Estimates, from a fitted model

For each compound: ML-estimated enthalpy of formation ΔH_f [eV/atom]; ML-estimated volume per atom [Å³ per atom]
CrSnO4: -2.0, 10.76
P2S3: -0.25, 23.1
Ir$_{5}$Fe: -0.03, 13.88
CeP$_{4}$W$_{2}$O$_{12}$: -2.5, 14.15
ordered Ga$_{0.5}$In$_{0.5}$Ni: -0.34, 14.22
GaBe$_{2}$: 0.01, 10.96
manganese(II) hydride: -0.12, 7.64
Ir$_{3}$Pd$_{5}$: 0.07, 14.34
NiBr: -0.46, 20.6
HfCe$_{3}$O$_{8}$: -3.8, 13.10
HgMo2Cl14: -0.9, 26.7
La$_{2}$ZnO$_{4}$: -3.2, 15.03
K$_{0.05}$Ag$_{1.95}$BiO$_{3}$: -0.68, 15.28
Fe$_{2}$Y$_{5}$: -0.04, 25.7
Pd$_{2}$Y: -0.8, 18.25
VS$_{1.023}$O$_{0.02}$: -1.2, 14.01
Co2Pt (P63/mmc): -0.10, 12.53
GaDy$_{2}$I$_{9}$: -1.3, 41.1
PtMn$_{2}$Si: -0.48, 13.51
HfEuN$_{2}$ (R$\bar{3}$m): -1.8, 13.97
MgP: -0.68, 19.67
Cr$_{23}$O$_{6}$ (Fm$\bar{3}$m): -0.57, 11.17
FeCsO$_{2}$: -1.8, 18.61
GaDy$_{2}$RbCl$_{10}$: -2.2, 28.1